Machine-learning estimates, not calculations

At the ML-estimated HSE06 level, Ca on Ga's site next to Zr on Ga's site in wurtzite GaN [P63mc] (remark: shallow levels aren't counted) shows a +1/0 ionization level above the VBM of 0.15 eV.
At the surrogate HSE06 level, a Sr_Zr substitution beside Si in place of one O atom in monoclinic ZrO2 (remark: shallow levels aren't counted) shows an energy of the 0/-1 transition above the valence band top of 3.36 eV.
At the ML-HSE06 level, a complex of Ag replacing a Zn atom and Y substituting for Zn in wurtzite ZnO [P63mc] (remark: shallow levels aren't counted) shows an energy of the +1/0 transition above the valence band top of 0.73 eV.
According to ML-predicted HSE06, the Sb_Sn-Sc_Sn pair in tetragonal rutile SnO2 (remark: shallow levels aren't counted) has a location of ε(+2/+1) above the valence band edge of 0 eV.
At the ML-estimated HSE06 level, an interstitial N atom next to an extra Cu atom between lattice sites in alpha-quartz SiO2 [P3221] (remark: shallow levels aren't counted) shows a +1/0 thermodynamic level (from VBM) of 3.03 eV.
At the ML-HSE06 level, C on the Se sublattice and Te occupying one Se site side by side in bulk 2H-WSe2 (remark: shallow levels aren't counted) shows a (-1/-2) level measured from the valence band maximum of 1.23 eV.
According to ML-predicted HSE06, a vacancy of Ga next to a vacancy of Ga in β-Ga2O3 (remark: shallow levels aren't counted) has a location of ε(-5/-6) above the valence band edge of 2.97 eV.
According to ML-estimated HSE06, substitutional tin on the carbon sublattice paired with interstitial beryllium in diamond (C) (remark: shallow levels aren't counted) has a transition level above valence band (+1/0) of 3.21 eV.
At the ML-estimated HSE06 level, tellurium substituting for silicon beside substitutional oxygen on the silicon sublattice in diamond cubic Si [Fd-3m] (remark: shallow levels aren't counted) shows a (+2/+1) level measured from the valence band maximum of 0.34 eV.
According to ML-HSE06, Mo at a site normally held by Al directly beside an extra Ni atom between lattice sites in α-Al2O3 [R-3c] (remark: shallow levels aren't counted) has an energy of the -1/-2 transition above the valence band top of 7.38 eV.
According to ML-estimated HSE06, the Cu_In-H_i complex in bixbyite In2O3 (remark: shallow levels aren't counted) has an energy of the +1/0 transition above the valence band top of 0.82 eV.
According to ML-HSE06, I occupying one O site immediately neighbouring the Lu-on-Ce substitution in fluorite CeO2 (remark: shallow levels aren't counted) has a ε(0/-2) above the valence band maximum of 3.38 eV.
At the surrogate HSE06 level, a Be atom occupying a Hf site next to Ti on the Hf site in monoclinic HfO2 (remark: shallow levels aren't counted) shows a 0/-2 thermodynamic level (from VBM) of 1.45 eV.
According to ML-estimated HSE06, a complex of F substituting for S and substitutional Ti on the Zn sublattice in zinc-blende ZnS (remark: shallow levels aren't counted) has a thermodynamic +1/-1 level above the valence band of 2.7 eV.
At the ML-HSE06 level, F substituting for O next to P in place of one Sc atom in cubic Sc2O3 [Ia-3] (remark: shallow levels aren't counted) shows a transition level above valence band (-1/-3) of 4.91 eV.
According to surrogate HSE06, one In atom in place of a host Zn atom next to the Ca_Ga substitutional defect in InGaZnO4 [P2/m] (an ordered alloy) (remark: shallow levels aren't counted) has a +1/0 ionization level above the VBM of 0.2 eV.
According to ML-predicted HSE06, As replacing an Y atom paired with substitutional Sn on the Y sublattice in bixbyite Y2O3 (remark: shallow levels aren't counted) has a position of the +1/-1 level above the VBM of 3.83 eV.
According to ML-HSE06, a nearest-neighbor pair of scandium in place of one gallium atom and gallium substituting for arsenic in zinc-blende GaAs (remark: shallow levels aren't counted) has an energy of the -1/-2 transition above the valence band top of 0.9 eV.
At the ML-predicted HSE06 level, the nearest-neighbour pair of Fe occupying one Al site and substitutional Li on the Al site in wurtzite AlN (remark: shallow levels aren't counted) shows a (-2/-3) level measured from the valence band maximum of 4.64 eV.
According to ML-predicted HSE06, a Be atom occupying a Mo site paired with Se in place of one S atom in 2H-MoS2 [P63/mmc] (remark: shallow levels aren't counted) has a -2/-3 level relative to the VBM of 1.12 eV.
According to ML-estimated HSE06, the Si-on-La substitution in the first coordination shell of a single C atom replacing La in hexagonal La2O3 [P-3m1] (remark: shallow levels aren't counted) has an energy of the -2/-4 transition above the valence band top of 4.26 eV.
At the ML-estimated HSE06 level, the Cr_i defect immediately neighbouring the Ga_La substitutional defect in rhombohedral LaAlO3 (remark: shallow levels aren't counted) shows a ε(+1/0) above the valence band maximum of 3.66 eV.
According to ML-predicted HSE06, Zn in place of one Hf atom beside N substituting for O in HfZrO4 [Pc] (an ordered alloy) (remark: shallow levels aren't counted) has a +2/+1 charge-state transition energy above the VBM of 1.85 eV.
According to ML-predicted DFT-HSE06, a complex of a vanadium interstitial defect and a chlorine interstitial defect in MgO [Fm-3m, cubic] (remark: shallow levels aren't counted) has an acceptor ionization energy (0/-) of 5.98 eV.